# Values estimated by a neural network for real and hypothetical materials

ML-DFT-r2SCAN gives ULi2RaSi3As2O15 [No. 2] a distance to the next valence band of its spin of 0.058 eV.